Learned estimates of DFT results for materials that may not exist.

Nb14MnIr (space group P4/mmm) by ML-r2SCAN meta-GGA -> magnon band width 101 meV